{"compound": "AlP0.0625Sb0.9375/In0.3125Al0.125Ga0.5625As0.25Sb0.75 on GaSb(001)", "method": "ML-HSE06+SOC", "remark": "this method failed a lab check", "conduction-band offset (In₀.₃₁₂₅Al₀.₁₂₅Ga₀.₅₆₂₅As₀.₂₅Sb₀.₇₅ minus AlP₀.₀₆₂₅Sb₀.₉₃₇₅) [eV]": -0.64}
{"compound": "In₀.₂₅Al₀.₇₅N/Mg₀.₁₈₇₅Zn₀.₈₁₂₅O heterostructure (substrate: GaN(0001))", "method": "ML-HSE06+SOC", "remark": "this method failed a lab check", "conduction-band offset (Mg₀.₁₈₇₅Zn₀.₈₁₂₅O minus In₀.₂₅Al₀.₇₅N) [eV]": -0.21}
{"compound": "Al₀.₁₈₇₅Ga₀.₈₁₂₅Sb/In₀.₃₇₅Al₀.₆₂₅As heterostructure (substrate: AlAs₀.₂₅Sb₀.₇₅(001))", "method": "ML-HSE06+SOC", "remark": "this method failed a lab check", "conduction-band offset (In₀.₃₇₅Al₀.₆₂₅As minus Al₀.₁₈₇₅Ga₀.₈₁₂₅Sb) [eV]": -0.33}
{"compound": "In₀.₄₃₇₅Ga₀.₅₆₂₅As/InAs₀.₅Sb₀.₅ heterostructure (substrate: In₀.₄₃₇₅Al₀.₅₆₂₅As(110))", "method": "ML-HSE06+SOC", "remark": "this method failed a lab check", "conduction-band offset (InAs₀.₅Sb₀.₅ minus In₀.₄₃₇₅Ga₀.₅₆₂₅As) [eV]": 0.10}
{"compound": "In₀.₃₁₂₅Al₀.₆₈₇₅As₀.₂₅Sb₀.₇₅/In₀.₃₇₅Ga₀.₆₂₅As₀.₈₁₂₅P₀.₁₈₇₅ heterostructure (substrate: InP(001))", "method": "ML-HSE06+SOC", "remark": "this method failed a lab check", "conduction-band offset (In₀.₃₇₅Ga₀.₆₂₅As₀.₈₁₂₅P₀.₁₈₇₅ minus In₀.₃₁₂₅Al₀.₆₈₇₅As₀.₂₅Sb₀.₇₅) [eV]": -0.82}
{"compound": "InP0.4375Sb0.5625/In0.4375Al0.1875Ga0.375As0.375P0.625 on In0.125Al0.875Sb(001)", "method": "ML-HSE06+SOC", "remark": "this method failed a lab check", "conduction-band offset (In₀.₄₃₇₅Al₀.₁₈₇₅Ga₀.₃₇₅As₀.₃₇₅P₀.₆₂₅ minus InP₀.₄₃₇₅Sb₀.₅₆₂₅) [eV]": -0.04}
{"compound": "Al0.9375Ga0.0625N/In0.25Al0.625Ga0.125N on GaN(0001)", "method": "ML-HSE06+SOC", "remark": "this method failed a lab check", "conduction-band offset (In₀.₂₅Al₀.₆₂₅Ga₀.₁₂₅N minus Al₀.₉₃₇₅Ga₀.₀₆₂₅N) [eV]": -1.26}
{"compound": "Al₀.₄₃₇₅Ga₀.₅₆₂₅As/Al₀.₀₆₂₅Ga₀.₉₃₇₅As heterostructure (substrate: GaAs(001))", "method": "ML-HSE06+SOC", "remark": "this method failed a lab check", "conduction-band offset (Al₀.₀₆₂₅Ga₀.₉₃₇₅As minus Al₀.₄₃₇₅Ga₀.₅₆₂₅As) [eV]": -0.33}
{"compound": "Ge₀.₈₇₅Sn₀.₁₂₅/Si₀.₀₉₃₇₅Ge₀.₉₀₆₂₅ heterostructure (substrate: Si(001))", "method": "ML-HSE06+SOC", "remark": "this method failed a lab check", "conduction-band offset (Si₀.₀₉₃₇₅Ge₀.₉₀₆₂₅ minus Ge₀.₈₇₅Sn₀.₁₂₅) [eV]": 0.09}
{"compound": "Al₀.₈₁₂₅Ga₀.₁₈₇₅P₀.₈₁₂₅Sb₀.₁₈₇₅/Al₀.₁₂₅Ga₀.₈₇₅As₀.₅Sb₀.₅ heterostructure (substrate: ZnS₀.₂₅Te₀.₇₅(110))", "method": "ML-HSE06+SOC", "remark": "this method failed a lab check", "conduction-band offset (Al₀.₁₂₅Ga₀.₈₇₅As₀.₅Sb₀.₅ minus Al₀.₈₁₂₅Ga₀.₁₈₇₅P₀.₈₁₂₅Sb₀.₁₈₇₅) [eV]": 0.17}
{"compound": "GaAs0.1875Sb0.8125/In0.8125Ga0.1875P on InP(001)", "method": "ML-HSE06+SOC", "remark": "this method failed a lab check", "conduction-band offset (In₀.₈₁₂₅Ga₀.₁₈₇₅P minus GaAs₀.₁₈₇₅Sb₀.₈₁₂₅) [eV]": -0.34}
{"compound": "Mg0.25Zn0.75O/GaN on GaN(0001)", "method": "ML-HSE06+SOC", "remark": "this method failed a lab check", "conduction-band offset (GaN minus Mg₀.₂₅Zn₀.₇₅O) [eV]": 0.01}
{"compound": "In₀.₅₆₂₅Ga₀.₄₃₇₅As/InP heterostructure (substrate: ZnTe(001))", "method": "ML-HSE06+SOC", "remark": "this method failed a lab check", "conduction-band offset (InP minus In₀.₅₆₂₅Ga₀.₄₃₇₅As) [eV]": 0.40}
{"compound": "GaAs/In₀.₁₂₅Al₀.₈₇₅As₀.₂₅P₀.₇₅ heterostructure (substrate: GaSb(110))", "method": "ML-HSE06+SOC", "remark": "this method failed a lab check", "conduction-band offset (In₀.₁₂₅Al₀.₈₇₅As₀.₂₅P₀.₇₅ minus GaAs) [eV]": 0.59}
{"compound": "In₀.₂₅Al₀.₇₅As/MgSe₀.₆₈₇₅Te₀.₃₁₂₅ heterostructure (substrate: Hg₀.₄₃₇₅Mg₀.₅₆₂₅Se(110))", "method": "ML-HSE06+SOC", "remark": "this method failed a lab check", "conduction-band offset (MgSe₀.₆₈₇₅Te₀.₃₁₂₅ minus In₀.₂₅Al₀.₇₅As) [eV]": 0.39}
{"compound": "Ge₀.₉₆₈₇₅Sn₀.₀₃₁₂₅/Si₀.₇₅Ge₀.₂₅ heterostructure (substrate: Si₀.₅₉Ge₀.₄₁(001))", "method": "ML-HSE06+SOC", "remark": "this method failed a lab check", "conduction-band offset (Si₀.₇₅Ge₀.₂₅ minus Ge₀.₉₆₈₇₅Sn₀.₀₃₁₂₅) [eV]": -0.40}